Machine-learning estimates, not calculations

rutile SnO2, nearest-neighbor pair of C at a Sn site and a Br_O substitution by estimated HSE06 → pair binding energy (Br_O(+3) + C_Sn(+2) → Br_O–C_Sn(+5)) 1.55 eV